{"formula": "AgTaO3/LaIn0.25Y0.75O3 on BaHf0.5Sn0.5O3(001)", "xc": "an ML model of a dielectric-dependent hybrid with spin–orbit coupling", "remark": "this method failed a lab check", "electron barrier from the first layer into the second [eV]": 2.54}
{"formula": "Cu3Au(111)/SnO2(101) interface", "xc": "ML-r2SCAN+rVV10", "remark": "this method failed a lab check", "work of separation [J/m²]": 1.59}
{"formula": "MoN2", "sg": "P6_3/mmc, #194", "case": "N vacancy", "xc": "ML-DD-RSH-CAM", "remark": "further charges may be stable", "transition level above valence band (+1/0) [eV]": 0.28}
{"formula": "amorphous Si64Ni23Ta13 oxynitride with 18% N", "xc": "ML-r2SCAN+rVV10", "remark": "a learned potential made the glass", "formation energy [eV/atom]": -2.41}
{"formula": "Pt3Sn(111)/SnO2(101) interface", "xc": "ML-r2SCAN+rVV10", "remark": "this method failed a lab check", "work of separation [J/m²]": 1.70}
{"formula": "ScInSe3", "sg": "Cmc2_1, #36", "case": "In vacancy, in the growth that favours it most", "xc": "ML-r2SCAN+rVV10 with HSE06 band edges", "remark": "further charges may be stable", "formation energy with Fermi level in mid gap [eV]": 1.43}
{"formula": "MgIrGa3", "sg": "P2_1/m, #11", "xc": "ML-DFT (r2SCAN)", "shear modulus [GPa]": 35.3}
{"formula": "amorphous SiO2/HfO2 with a mixed-oxide dipole layer (50% Ga, 50% Sn)", "xc": "ML-DFT (r2SCAN)", "remark": "a learned potential made the glass; this method failed a lab check; the HfO2 is largely crystalline", "threshold shift [V]": 0.045}
{"formula": "LiBa2ZnFeN3", "sg": "Cc", "case": "(11-1) surface", "xc": "ML-DFT (r2SCAN)", "surface energy [J/m²]": 0.64}
{"formula": "CuAu(001) (P4/mmm)/La2O2S(0001) (P-3m1) contact, lattice match 2", "xc": "ML-r2SCAN+rVV10 with HSE06 band edges", "remark": "this method failed a lab check", "electron barrier [eV]": 1.14}
{"formula": "amorphous Sb oxynitride with 35% N", "xc": "ML-DFT (r2SCAN)", "remark": "a learned potential made the glass", "predicted gap with tail states [eV]": 1.90}
{"formula": "Fr3Cs3SnCl8", "sg": "P3c1, #158", "xc": "ML-r2SCAN+rVV10", "mean electron mass [electron masses]": 1.18}